1. orthorhombic Al3KP2O10 (#59): ML-GGA-PBEsol Young's modulus 74 GPa